Estimated by a model fitted to DFT

Task: estimate the ML-r2SCAN+rVV10 result for P-3m1 Sc2C(0001) on C2/m TaAs2(20-1).
Answer: separation work 3.4 J/m²

Q: What does ML-r2SCAN+rVV10 give for tetragonal LaCuOSe(101) covered by tetragonal NbPd₃(001) (remark: this method failed a lab check: work of separation)?
A: The separation work is 2.3 J/m².

Task: estimate the ML-r2SCAN+rVV10 result for tetragonal PdS(001) covered by hexagonal Ti(10-10) (remark: this method failed a lab check: work of separation).
Answer: separation work 4.7 J/m²

Q: What does ML-r2SCAN+rVV10 give for L12 Ni₃Si(100) covered by hexagonal TiB₂(10-12)?
A: The separation work is 5 J/m².

Task: estimate the ML-r2SCAN+rVV10 result for triclinic Nb₂Se₉(001) covered by Pu2C3-type Y₂C₃(100) (remark: this method failed a lab check: work of separation).
Answer: separation work 2.5 J/m²

Task: estimate the ML-r2SCAN+rVV10 result for tetragonal BaO₂(001) covered by orthorhombic Sb₂S₃(100).
Answer: separation work 0.3 J/m²

Q: What does ML-r2SCAN+rVV10 give for La₂SiO₅(100) covered by Cu(001) (remark: this method failed a lab check: a work of adhesion's change between two substrates)?
A: The ideal work of separation (W_sep) is 1.1 J/m².

Q: What does ML-r2SCAN+rVV10 give for TaN(10-10) (P-62m) covered by tetragonal PdHg(101)?
A: The separation work is 2.9 J/m².

Task: estimate the ML-r2SCAN+rVV10 result for cubic SrF₂(110) covered by cubic Ca(110) (remark: this method failed a lab check: work of separation).
Answer: separation work 1.1 J/m²

Q: What does ML-r2SCAN+rVV10 give for P42/mnm Ti2N(110) on P4/mmm NbIr(110)?
A: The separation work is 4.7 J/m².

Task: estimate the ML-r2SCAN+rVV10 result for rhombohedral InSe(0001) covered by cubic VN(100) (remark: this method failed a lab check: work of separation).
Answer: separation work 0.4 J/m²

Q: What does ML-r2SCAN+rVV10 give for rhombohedral Bi₂Te₃(0001) covered by tetragonal MoSi₂(001) (remark: this method failed a lab check: work of separation)?
A: The separation work is 0.6 J/m².

Task: estimate the ML-r2SCAN+rVV10 result for orthorhombic SrZnO₂(001) covered by NiAs-type RhTe(10-10) (remark: this method failed a lab check: work of separation).
Answer: separation work 0.7 J/m²

Q: What does ML-r2SCAN+rVV10 give for matlockite-type PbBrF(001) covered by cubic BAs(100)?
A: The separation work is 0.3 J/m².

Task: estimate the ML-r2SCAN+rVV10 result for monoclinic Cu₂SiS₃(010) covered by monoclinic TaSb₂(001) (remark: this method failed a lab check: work of separation).
Answer: separation work 2 J/m²

Q: What does ML-r2SCAN+rVV10 give for C2/m Ni3Sn4(100) on Cmcm SrSn(001)?
A: The separation work is 1.8 J/m².